Machine-learning estimates, not calculations

PtS(100) on K₂O(111)
functional: ML-predicted r2SCAN+rVV10
work of separation: 1.5 J/m²

Zn(0001) coating on fluorite-structured CdF₂(110)
functional: ML-predicted r2SCAN+rVV10
remark: this method failed a lab check: a work of adhesion's change between two substrates
work of separation: 0.9 J/m²

Nb₂C(100) on Ti(101̄1)
functional: ML-predicted r2SCAN+rVV10
work of separation: 4.4 J/m²

P63/mmc Cd(10-10) on P4/mmm NbIr(101)
functional: ML-predicted r2SCAN+rVV10
work of separation: 2.5 J/m²

Nb₃B₄(001) on CuAl(101̄)
functional: ML-predicted r2SCAN+rVV10
work of separation: 3.7 J/m²

Pmc21 ScAlN2(110) [wurtzite (10-10)] on P-3m1 CaZn2As2(10-11)
functional: ML-predicted r2SCAN+rVV10
work of separation: 1.3 J/m²

LaPt₂(111) on RbHoSe₂(101̄4)
functional: ML-predicted r2SCAN+rVV10
remark: this method failed a lab check: work of separation
work of separation: 1.2 J/m²

BeS(110) on LiZnP(110)
functional: ML-predicted r2SCAN+rVV10
work of separation: 0.3 J/m²

Fddd TiSi2(010) on Pm-3m TmAu(110)
functional: ML-predicted r2SCAN+rVV10
work of separation: 2.5 J/m²

ilmenite-type CaSnO₃(011̄2) on Na₂O(110)
functional: ML-predicted r2SCAN+rVV10
work of separation: 1.4 J/m²

Zr₃AlN(010) on LaRh₂(110)
functional: ML-predicted r2SCAN+rVV10
work of separation: 4.1 J/m²

Mo₂C(010) on MgV₂O₆(001)
functional: ML-predicted r2SCAN+rVV10
remark: this method failed a lab check: work of separation
work of separation: 2 J/m²

Mo₂N(101) on KLuS₂(101̄4)
functional: ML-predicted r2SCAN+rVV10
remark: this method failed a lab check: work of separation
work of separation: 1.2 J/m²

Al(001) coating on rock salt-structured CaO(001)
functional: ML-predicted r2SCAN+rVV10
remark: this method failed a lab check: a work of adhesion's change between two substrates
work of separation: 0.8 J/m²

Li₂S(111) on YCuS₂(001)
functional: ML-predicted r2SCAN+rVV10
work of separation: 0.5 J/m²

NiSb₂(010) on TiTc(110)
functional: ML-predicted r2SCAN+rVV10
work of separation: 2.5 J/m²

MgSiN₂(010) on TmOI(001)
functional: ML-predicted r2SCAN+rVV10
work of separation: 0.3 J/m²

NbSb₂(201̄) on Pd₄Se(110)
functional: ML-predicted r2SCAN+rVV10
work of separation: 2.9 J/m²

AlSb(110) on HfSiO₄(100)
functional: ML-predicted r2SCAN+rVV10
work of separation: 1.1 J/m²

Te₂SO₇(010) on RbLaSe₂(101̄4)
functional: ML-predicted r2SCAN+rVV10
work of separation: 0.2 J/m²

hexagonal NbN(101̄0) on trigonal GeO₂(101̄0)
functional: ML-predicted r2SCAN+rVV10
remark: this method failed a lab check: work of separation
work of separation: 1.9 J/m²

Fm-3m PtIn2(111) on Cmcm SrSn(010)
functional: ML-predicted r2SCAN+rVV10
work of separation: 1 J/m²

LaCu₂(101̄1) on TaAs₂(201̄)
functional: ML-predicted r2SCAN+rVV10
work of separation: 2.5 J/m²

Lu(101̄0) on NiGe(101)
functional: ML-predicted r2SCAN+rVV10
work of separation: 3.5 J/m²